Estimates for ideal, clean interfaces

We ran ML-r2SCAN+rVV10 on Al(111) on NbO(110) (niobium monoxide structure) (remark: this method has passed no lab check, and failed one on pairs that react) and found that its work of interfacial separation per unit area is 2.9 J/m². We ran ML-r2SCAN+rVV10 on tetragonal HfO$_{2}$(001) deposited on Gd$_{3}$GaO$_{6}$(110) and found that its interface separation energy is 1.7 J/m². When MoGe$_{2}$(001) deposited on Ta$_{3}$B$_{2}$(100) is calculated with ML-r2SCAN+rVV10, the interface separation energy is 5.7 J/m². When Pbam Ru5Si3(010) on Pm-3m Ti3InN(100) is calculated with ML-r2SCAN+rVV10, the interface separation energy is 4.1 J/m².